Estimates, from a fitted model

Columns: ML-estimated linear thermal expansion coefficient [10⁻⁶/K]; ML-estimated enthalpy of formation [eV atom⁻¹]
Ce1 Ge1 O4 5.9 -2.84
Al2 C1 S1 5.1 -0.79
Ag1 Sb1 Zn1 20.3 -0.07
Ga2 O6 Se1 8.0 -1.57
Mg₀.₆₈Fe₀.₃₂O (space group Fm3̄m) 10.9 -2.59
NbPd (space group Fm-3m) 9.4 -0.31
Cd2 Cu1 In1 S4 6.9 -0.68
Ba1 Ge2 Y2 12.3 -0.82
Li₀.₁Mg₀.₉ 26.8 -0.04
Mg₃.₃₅₀₄Y₀.₀₁Mn₀.₁₃₉₆Sb₂ 21.7 -0.46
B1 Bi1 Mn2 O6 10.5 -2.02
Gd0.9Tb0.1 12.1 -0.10
Sr₀.₉₃Ca₀.₀₇CO₃ 23.1 -2.55
F1 Fe1 K1 O4 P1 12.8 -2.43
Cu1 In1 Mg2 Se4 7.2 -0.97
Ca4ScB3S10 11.1 -1.57
Ga1 S1 Zr2 9.8 -1.23
Sn2HgI9 29.0 -0.40
Bi1 Hf1 V2 9.6 -0.24
Mg₀.₂₅Ni₀.₇₅F₂ 12.0 -2.64
Nb6 Si1 7.3 -0.24
InP6H5Cu 14.4 -0.07
Al₂.₀₁SiO₅.₅F₀.₅H₀.₄₃ 6.8 -3.23
Ca11 O24 Ta4 (space group I4₁) 11.0 -3.29